Output of a DFT surrogate for possibly hypothetical materials (not calculations):

Task: estimate the ML-DD-RSH-CAM result for the Cl_O defect in yttrium oxide (space group C2/m) (remark: further charges may be stable).
Answer: transition level above valence band (0/-1) 6.35 eV